Neural-network predictions for materials that may not exist (not simulated directly).

Al (110)/ML SnS junction / ML-r²SCAN+rVV10 with HSE06 band edges (remark: this method failed a lab check) / n-type Schottky barrier height: 0.75 eV
Cu2CdGeSe3S (Cm), In on Cd's site, in the growth that favours it most / ML-r²SCAN with HSE06 band edges (remark: further charges may be stable) / formation energy ΔE_f with the Fermi level at the center of the bandgap: 0.25 eV
PdMgSr(1 1 2) surface (No. 62) / ML-RPBE / OH adsorption energy (RPBE): -1.76 eV
PdNi3Mn2Sb4 (No. 128) / ML-DFT-r2SCAN / plasma frequency: 3.79 eV
MoZnN2 (No. 186) / ML-DFT-r2SCAN / estimated band gap: 0.08 eV
amorphous 59SiO2–23SrO–18MgO (mol%) / an ML model of a learned potential / ρ: 2.98 g/cm^3
BiLa4O4I (No. 6) / ML-DFT-r2SCAN / modulus of elasticity in shear: 30.8 GPa
MnGe2MoO8 (No. 87) / ML-r²SCAN+U / electron effective mass: 3.6 m₀
ZnSiO3 (R3c) / ML-HSE06, on the structure from r²SCANh / high-frequency dielectric constant (HSE06): 3.54
Ca4GeN4 (No. 62) / ML-DFT-HSE06 / estimated band gap: 2.57 eV
SiO2–Co3Lu interface / ML-DFT-r2SCAN (remark: a learned potential made the glass; this method failed a lab check) / EWF: 3.52 eV
KNbO3/YInO3 on KNbO3(001) / an ML model of a dielectric-dependent hybrid+SOC (remark: this method failed a lab check) / conduction band discontinuity ΔE_c (positive if higher in YInO3): 1.95 eV
PtFr2H5 (No. 123) / ML-r²SCAN+rVV10 / heat of formation: -0.33 eV/atom
BiCo2O5 (Pbam) / ML-r²SCAN+U / modulus of elasticity in shear: 80 GPa
Ag2HfTl2Te4 (No. 81) / ML-r²SCAN+rVV10 / electron effective mass: 0.66 m₀
Ni3Ge (No. 221), neutral Ni monovacancy, Ni-rich chemical potentials / ML-DFT-r2SCAN / defect formation enthalpy ΔH_f: 1.21 eV
a-Al12Se77S6As5 / ML-DFT-r2SCAN (remark: a learned potential made the glass) / static dielectric constant: 8.8
Ge2ON2 (100)/KMgF3 (100) interface / ML-r²SCAN+rVV10 (remark: this method failed a lab check) / separation work: 0.78 J/m2
C4H10Cl2CuN2O4 (No. 15) / ML-r²SCAN+rVV10 / electron effective mass: 25.9 m₀
HfO2–Al3Pt interface, interfacial oxygen 4.5 nm⁻² / ML-DFT-r2SCAN (remark: a learned potential made the glass) / W_sep (unrelaxed): 3.25 J/m2
Sc4RuAl (F-43m) / ML-DFT-r2SCAN / ρ(300 K): 227 uOhm cm
MgPbO3 (No. 148), C substitutional on O / ML-r²SCAN with HSE06 band edges (remark: further charges may be stable) / (0/1-) thermodynamic transition level above the valence band edge: 2.50 eV
CoI2O9 (No. 165) / ML-r²SCAN+U / electron effective mass: 1.12 m₀
Co (10-10)/ML phosphorene junction / ML-r²SCAN+rVV10 with HSE06 band edges (remark: this method failed a lab check) / n-type Schottky barrier height: 0.61 eV
cubic C (100) grown on Bi2Al4O9 (100), fit 2 / ML-r²SCAN+rVV10 with HSE06 band edges / valence band discontinuity ΔE_v (positive if higher in C): -0.24 eV
Fe5La8Sb2Te3 (No. 189) / ML-DFT-r2SCAN / heat of formation: -0.86 eV/atom
Rh (111)–W2C (111) interface / ML-r²SCAN+rVV10 (remark: this method failed a lab check) / ideal work of separation (W_sep): 4.43 J/m2
Ca3SbAs4 (No. 65) / ML-r²SCAN+rVV10 / plasma frequency: 3.58 eV
ZnCuSm2(1 1 1) surface (No. 11) / ML-DFT-r2SCAN / γ_surf: 1.02 J/m2
Y5Sn3/In2AsP (001) / ML-r²SCAN with HSE06 band edges (remark: this method failed a lab check) / n-type Schottky barrier height: -0.26 eV
Os(0001) on Nb2O5(100) (B-type pentoxide structure) / ML-r²SCAN+rVV10 with HSE06 band edges / n-type Schottky barrier height: 0.87 eV
Xe (110)/BaSnO3 (100) interface / ML-r²SCAN+rVV10 (remark: this method failed a lab check) / separation work: 0.19 J/m2